# Approximate values from a learned model for known or invented materials

When crystalline Ti3TaC4 on amorphous HfO2 with 4.5 O/nm² between them is calculated with ML-r2SCAN meta-GGA (remark: a learned potential made the glass), the unrelaxed Wad is 3.40 J/m^2. When a Be gate on ZrO₂, with 2 interfacial O atoms per nm² is calculated with ML-r2SCAN meta-GGA (remark: a learned potential made the glass), the unrelaxed Wad is 3.37 J/m^2.